Compound  Functional  ρ_mass [g cm⁻³]
non-crystalline S0.63Ga0.18Se0.12Ge0.07  an ML model of a learned potential  2.91
non-crystalline yttrium silicon tantalum oxynitride (Si/(Y+Si+Ta) = 0.36, Ta/(Y+Si+Ta) = 0.14, N/(N+O) = 0.2)  an ML model of a learned potential  4.93
non-crystalline S0.52Ge0.41Te0.07  an ML model of a learned potential  3.42
amorphous As80Al20 oxide  an ML model of a learned potential  3.34
amorphous La40Si25Sr20Mg15 oxide  an ML model of a learned potential  4.75
amorphous Ge25Si7Sb7S49Ga12  an ML model of a learned potential  3.46
non-crystalline Mg0.54Si0.39Ti0.07O1.46  an ML model of a learned potential  2.76
amorphous Al47Fe46Ti7 oxide  an ML model of a learned potential  3.65
amorphous Sb66Ta34 oxide  an ML model of a learned potential  5.23
non-crystalline Se0.44Ge0.43Ga0.13  an ML model of a learned potential  4.75
non-crystalline silicon aluminum titanium oxynitride (Al/(Si+Al+Ti) = 0.18, Ti/(Si+Al+Ti) = 0.17, N/(N+O) = 0.11)  an ML model of a learned potential  2.55
non-crystalline S0.63Se0.22As0.15  an ML model of a learned potential  2.81
non-crystalline Si0.65Al0.27Ta0.08O1.9  an ML model of a learned potential  2.71
non-crystalline Ga0.48S0.31Si0.16Se0.05  an ML model of a learned potential  3.76
amorphous La59Mg24Al17 oxynitride with 31% N  an ML model of a learned potential  5.15
non-crystalline Se0.76Ga0.18Al0.06  an ML model of a learned potential  4.27
non-crystalline silicon yttrium oxynitride (Y/(Si+Y) = 0.32, N/(N+O) = 0.17)  an ML model of a learned potential  3.40
non-crystalline Si0.8Y0.15Sc0.05O1.9  an ML model of a learned potential  2.65
amorphous Ti55Al24Si21 oxide  an ML model of a learned potential  3.45
non-crystalline Si0.96Ti0.04Ox  an ML model of a learned potential  2.17
non-crystalline Si0.5Mg0.42Ti0.08O1.58  an ML model of a learned potential  2.62
non-crystalline Se0.45Sb0.36Ge0.19  an ML model of a learned potential  5.16
amorphous Ge28Si10Se62  an ML model of a learned potential  3.97
non-crystalline tantalum scandium oxynitride (Sc/(Ta+Sc) = 0.08, N/(N+O) = 0.08)  an ML model of a learned potential  6.09
non-crystalline Si0.7La0.16Ta0.14O1.99  an ML model of a learned potential  3.57
non-crystalline As0.48Te0.31Se0.21  an ML model of a learned potential  4.90
non-crystalline Ge0.46Se0.29S0.2Si0.05  an ML model of a learned potential  4.06
amorphous Si98Mn2 oxynitride with 31% N  an ML model of a learned potential  2.57
non-crystalline S0.59Sn0.2Ge0.18As0.03  an ML model of a learned potential  3.57
non-crystalline silicon lanthanum hafnium titanium oxynitride (La/(Si+La+Hf+Ti) = 0.16, Hf/(Si+La+Hf+Ti) = 0.07, Ti/(Si+La+Hf+Ti) = 0.05, N/(N+O) = 0.28)  an ML model of a learned potential  3.68
non-crystalline Mg0.53Si0.26Ti0.21O1.47  an ML model of a learned potential  3.11
amorphous Al58Y26Si16 oxide  an ML model of a learned potential  3.48